1. PbSiO3 in Amm2, Pb migration by the vacancy mechanism, charge: 2, path: the easiest: ML-HSE06 on a learned potential's paths migration barrier 2.07 eV
2. V5Pd9 in P1, #1: ML-r²SCAN+U (remark: without LO-TO splitting) highest zone-center phonon 250 cm⁻¹
3. glassy 50.4Ga2O3-17.6Nb2O5-31.9TiO2 (mol%): ML-r²SCAN+rVV10 (remark: a learned potential made the glass) formation energy -2.48 eV/atom
4. NdPSe4 in I41/acd: ML-r²SCAN hole mass 1.50 m_e
5. bilayer BiSbTe3: ML-r²SCAN+rVV10 (remark: this method failed a lab check) work of separation 0.308 J/m²
6. Al0.125In0.875P/Ga0.1875Al0.8125P heterostructure, pseudomorphic on GaSb(110): ML-HSE06 + SOC (remark: this method failed a lab check) hole barrier from the first layer into the second 0.00 eV
7. NaLi7Co4I4O24 in I4/mmm, #139, N substitutional on O: ML-r²SCAN with HSE06 band edges (remark: further charges may be stable) transition level above valence band (0/-1) 2.36 eV
8. Sr7Zr(BO3)6 in R3c, #161: ML-HSE06 electronic permittivity 2.85
9. Cu(SO2)2(AsF6)2 in C2, #5: ML-HSE06 estimated band gap 4.10 eV
10. Ag3InGa2Se6 in I-4, #82, As substitutional on Se: an ML model of the study of a defect (r²SCAN+rVV10, against HSE06's band edges) (remark: further charges may be stable) defect's formation energy in mid-gap, under the growth that favours it 0.96 eV
11. Rb2PtCl6 in Fm-3m, #225, O substitutional on Cl: ML-HSE06 (remark: further charges may be stable) transition level above valence band (+1/0) 0.48 eV
12. Sc3NiSi3(011) in Pnma, #62: ML-r²SCAN adsorption energy of N by r2SCAN -1.91 eV
13. YGa2 on Si(001): ML-r²SCAN interface energy 0.68 J/m²
14. Tl2InTaS5 in Pnma, #62: ML-r²SCAN+rVV10 electron effective mass 0.76 electron masses
15. V4Ga6Se5 in Cmc21, #36: ML-r²SCAN+rVV10 estimated band gap 0.00 eV
16. NiAl(110)/LiAlO2(100) interface: ML-r²SCAN+rVV10 (remark: this method failed a lab check) work of separation 0.49 J/m²